Ga(010) on SrF2(111) (fluorite structure) by ML-r²SCAN+rVV10 with HSE06 band edges -> electron barrier 3.47 eV